Surrogate-model predictions:

When RhBa in P63/mmc is calculated with ML-r2SCAN+rVV10, the plasma frequency is 3.41 eV.